Estimated by a model fitted to DFT

Task: estimate the ML-r2SCAN+rVV10 result for the orthorhombic AlGaN2(010) [wurtzite (10-10)]/cubic CuCl(100) interface.
Answer: ideal work of separation (W_sep) 0.9 J/m2

Task: estimate the ML-r2SCAN+rVV10 result for R-3m KPrO2(10-14) on C2/c SrAl4O7(110).
Answer: ideal work of separation (W_sep) 1.5 J/m2

Task: estimate the ML-r2SCAN+rVV10 result for the cubic HfPdSn(100)/tetragonal LaCuOS(001) interface.
Answer: ideal work of separation (W_sep) 2 J/m2

Task: estimate the ML-r2SCAN+rVV10 result for R-3m KNdS2(0001) on P63/mmc Li3P(0001).
Answer: ideal work of separation (W_sep) 0.5 J/m2

Task: estimate the ML-r2SCAN+rVV10 result for the oP10-CrB4(101)/hexagonal PtSn(10-10) interface.
Answer: ideal work of separation (W_sep) 1.9 J/m2

Q: What does ML-r2SCAN+rVV10 give for the half-Heusler ZrCoBi(100)/tetragonal GeO2(100) interface?
A: The ideal work of separation (W_sep) is 2 J/m2.

Q: What does ML-r2SCAN+rVV10 give for the fcc Au(111)/tetragonal PbF4(001) interface (remark: this method failed a lab check: work of separation)?
A: The ideal work of separation (W_sep) is 0.8 J/m2.

Task: estimate the ML-r2SCAN+rVV10 result for P42/mnm MoO2(001) on P43212 Y2Ge2O7(001) (remark: this method failed a lab check: work of separation).
Answer: ideal work of separation (W_sep) 1.7 J/m2

Q: What does ML-r2SCAN+rVV10 give for Fm-3m YSe(100) on I4/mmm Ba2PbO4(110) (remark: this method failed a lab check: work of separation)?
A: The ideal work of separation (W_sep) is 2.3 J/m2.

Task: estimate the ML-r2SCAN+rVV10 result for the bcc Na(100)/tetragonal Ta4N5(100) interface.
Answer: ideal work of separation (W_sep) 1.2 J/m2

Task: estimate the ML-r2SCAN+rVV10 result for the cubic YSb(100)/tetragonal Sn(100) interface.
Answer: ideal work of separation (W_sep) 0.8 J/m2

Task: estimate the ML-r2SCAN+rVV10 result for the δ-NbN(100)/tetragonal Ti2N(210) interface.
Answer: ideal work of separation (W_sep) 3.4 J/m2

Task: estimate the ML-r2SCAN+rVV10 result for the orthorhombic RuB2(110)/AlB2-type YSi2(10-10) interface.
Answer: ideal work of separation (W_sep) 2.4 J/m2

Task: estimate the ML-r2SCAN+rVV10 result for the rock-salt HoAs(100)/rock-salt PaAs(100) interface.
Answer: ideal work of separation (W_sep) 2 J/m2

Q: What does ML-r2SCAN+rVV10 give for the L12 HfIr3(110)/hexagonal Co(0001) interface?
A: The ideal work of separation (W_sep) is 4.4 J/m2.

Q: What does ML-r2SCAN+rVV10 give for the trigonal CaI2(0001)/orthorhombic Bi2SiO5(100) interface?
A: The ideal work of separation (W_sep) is 0.2 J/m2.

Task: estimate the ML-r2SCAN+rVV10 result for the cubic MgAu(110)/tetragonal Si3Ge(112) [diamond structure (110)] interface (remark: this method failed a lab check: work of separation).
Answer: ideal work of separation (W_sep) 2 J/m2

Q: What does ML-r2SCAN+rVV10 give for the TiSi2(021) [Cmcm]/zinc-blende ZnTe(110) interface (remark: this method failed a lab check: work of separation)?
A: The ideal work of separation (W_sep) is 0.7 J/m2.

Task: estimate the ML-r2SCAN+rVV10 result for Fm-3m CaS(100) on Fm-3m RbBr(100).
Answer: ideal work of separation (W_sep) 0.3 J/m2

Q: What does ML-r2SCAN+rVV10 give for the tetragonal Ti2N(210)/tetragonal Ta2B(001) interface?
A: The ideal work of separation (W_sep) is 4.4 J/m2.

Task: estimate the ML-r2SCAN+rVV10 result for Ce(111) on ZrSi2(001) (C49 structure) (remark: this method has passed no lab check, and failed one on pairs that react).
Answer: separation work 2.8 J/m2

Q: What does ML-r2SCAN+rVV10 give for the fcc Cu(111)/trigonal CaSb2O6(11-20) interface (remark: this method failed a lab check: work of separation)?
A: The ideal work of separation (W_sep) is 1.9 J/m2.

Task: estimate the ML-r2SCAN+rVV10 result for the tetragonal Ni2B(110)/rhombohedral Bi2Se3(0001) interface (remark: this method failed a lab check: work of separation).
Answer: ideal work of separation (W_sep) 1.7 J/m2

Q: What does ML-r2SCAN+rVV10 give for Ni(001) on top of TaN(10−11) (ε-TaN structure) (remark: this method has passed no lab check, and failed one on pairs that react)?
A: The separation work is 3.8 J/m2.

Task: estimate the ML-r2SCAN+rVV10 result for P4/nmm ZrSiS(001) on I4/mcm Co2B(211).
Answer: ideal work of separation (W_sep) 1.6 J/m2

Task: estimate the ML-r2SCAN+rVV10 result for Pm-3m LiTl(110) on P-6m2 WC(10-11).
Answer: ideal work of separation (W_sep) 2.3 J/m2

Q: What does ML-r2SCAN+rVV10 give for Re(0001) on top of N-terminated Ti3AlN(111) (antiperovskite structure) (remark: this method has passed no lab check, and failed one on pairs that react)?
A: The separation work is 4.4 J/m2.

Task: estimate the ML-r2SCAN+rVV10 result for the fcc Cu(100)/cubic Cu3NbSe4(100) interface (remark: this method failed a lab check: work of separation).
Answer: ideal work of separation (W_sep) 1.1 J/m2

Task: estimate the ML-r2SCAN+rVV10 result for the tetragonal YSi2(001)/cubic Cu3TaS4(110) interface (remark: this method failed a lab check: work of separation).
Answer: ideal work of separation (W_sep) 0.9 J/m2

Q: What does ML-r2SCAN+rVV10 give for the cubic PbTiO3(100)/orthorhombic Cs2S3(010) interface?
A: The ideal work of separation (W_sep) is 0.7 J/m2.

Task: estimate the ML-r2SCAN+rVV10 result for the cubic Ca(100)/orthorhombic IrSi(011) interface.
Answer: ideal work of separation (W_sep) 2.6 J/m2

Q: What does ML-r2SCAN+rVV10 give for P63/mmc PtSn(10-10) on I41/amd Sn(110)?
A: The ideal work of separation (W_sep) is 1.5 J/m2.